Surrogate-model predictions

According to ML-HSE06, interstitial H with substitutional Nb on the Ge site as its nearest neighbour in alpha-quartz GeO2 [P3121] has a binding energy for all-neutral constituents of 2.21 eV.
According to ML-HSE06, a nearest-neighbor pair of P on the O site and Hf in place of one Ga atom in beta-Ga2O3 [C2/m] has a binding energy associated with Hf_Ga(+1) + P_O(+5) → Hf_Ga–P_O(+6) of -1.9 eV.
According to estimated HSE06, As on B's site next to La on B's site in cubic BAs [F-43m] has a binding energy (positive if they attract) (As_B(0) + La_B(0) → As_B–La_B(0)) of 0.08 eV.
According to ML-HSE06, a complex of substitutional Be on the Hf sublattice and K in place of one Hf atom in m-HfO2 has a binding energy (positive if they attract) (Be_Hf(0) + K_Hf(0) → Be_Hf–K_Hf(0)) of 2.51 eV.